C22Br12N4 (P-1) by ML-r²SCAN+rVV10 => E_form 0.23 eV atom⁻¹
monoclinic Pd-Al-In compound Pd4Al2In (No. 12) by ML-r²SCAN => predicted band-gap energy 0.00 eV